# Surrogate-model predictions for known or invented materials

crystal  symmetry  system  method  surface formation energy [J/m2]
Co3VY  R-3m  (0001) facet  ML-r2SCAN  1.86